Output of a DFT surrogate for real and hypothetical materials (not simulated directly).

[ML-r2SCAN+rVV10] cubic lanthanum copper arsenide La3Cu3As4 in I-43d, #220, at T = 300 K: κL (isotopically pure) = 2.27 W/m-K
[ML-r²SCAN] tetragonal mercury indium sulfide in I-4, #82, at T = 300 K: κL (isotopically pure) = 1.76 W/m-K
[ML-r2SCAN+rVV10] tetragonal Rb4GeSe4 in P4_2/nmc, #137, at T = 300 K: κL (isotopically pure) = 0.55 W/m-K
[ML-r²SCAN] monoclinic NaSr2Y2AsS4 in C2/m, #12, temperature: 300: κL (avg., isotopically pure, 300 K, r2SCAN-BTE) = 4.6 W/m-K
[ML-r2SCAN+rVV10] Ca2ZnBiAs in P21/m, at 300 K: κL (isotopically pure) = 1.42 W/m-K
[ML-r2SCAN+U] orthorhombic strontium iron oxide Sr2Fe2O5 in Pbam, #55, at T = 300 K: κL (isotopically pure) = 3.3 W/m-K
[ML-r2SCAN+rVV10] cubic calcium telluride in Fm-3m, #225, at T = 300 K: κL (isotopically pure) = 12.9 W/m-K
[ML-r²SCAN] Lu5Y5Co4Pt4Au2Sn2Bi4Sb4 in I-4, temperature: 300: κL (avg., isotopically pure, 300 K, r2SCAN-BTE) = 2.76 W/m-K
[ML-r²SCAN] orthorhombic dibarium silicide in Pnma, #62, at T = 300 K: κL (isotopically pure) = 1.04 W/m-K
[ML-r²SCAN] Y2CuS4 in P21/c, at 300 K: κL (isotopically pure) = 1.02 W/m-K
[ML-r²SCAN] ZrNb2Al2O10 in P21, at 300 K: κL (isotopically pure) = 5.8 W/m-K
[ML-r2SCAN+rVV10] trigonal calcium rhodium iridium phosphide CaRhIrP2 in P3_221, #154: κL (avg., isotopically pure, 300 K, r2SCAN-BTE) = 4.6 W/m-K
[ML-r²SCAN] tetragonal magnesium cadmium zinc oxide Mg6CdZnO8 in P4/mmm, #123, temperature: 300: κL (avg., isotopically pure, 300 K, r2SCAN-BTE) = 11.1 W/m-K
[ML-r2SCAN+U] CoInS3 in P63/mmc, at 300 K: κL (isotopically pure) = 15.5 W/m-K
[ML-r²SCAN] monoclinic aluminium oxyfluoride in P2_1/m, #11, temperature: 300: κL (avg., isotopically pure, 300 K, r2SCAN-BTE) = 21.0 W/m-K
[ML-r²SCAN] tetragonal beryllium tin arsenide BeSnAs2 in I-42d, #122, temperature: 300: κL (avg., isotopically pure, 300 K, r2SCAN-BTE) = 27.6 W/m-K
[ML-r²SCAN] orthorhombic rubidium gadolinium magnesium selenide RbGdMgSe3 in Cmcm, #63, at T = 300 K: κL (isotopically pure) = 1.30 W/m-K
[ML-r²SCAN] Rb2BaO2 in P21/c: κL (avg., isotopically pure, 300 K, r2SCAN-BTE) = 0.89 W/m-K
[ML-r2SCAN+rVV10] orthorhombic barium yttrium indium selenide Ba2YInSe5 in Cmc2_1, #36: κL (avg., isotopically pure, 300 K, r2SCAN-BTE) = 1.77 W/m-K
[ML-r²SCAN] cubic aluminum gallium arsenide AlGa7As8 in F-43m, #216, at T = 300 K: κL (isotopically pure) = 36 W/m-K
[ML-r²SCAN] tetragonal Si7Se4 in I-42m, #121, temperature: 300: κL (avg., isotopically pure, 300 K, r2SCAN-BTE) = 6.2 W/m-K
[ML-r²SCAN] monoclinic Li2Eu3B4P5N15 in P2_1/c, #14: κL (avg., isotopically pure, 300 K, r2SCAN-BTE) = 3.9 W/m-K
[ML-r²SCAN] triclinic calcium magnesium germanide CaMgGe in P-1, #2, at T = 300 K: κL (isotopically pure) = 3.10 W/m-K
[ML-r²SCAN] monoclinic magnesium molybdenum oxide Mg2MoO5 in C2/c, #15, temperature: 300: κL (avg., isotopically pure, 300 K, r2SCAN-BTE) = 4.0 W/m-K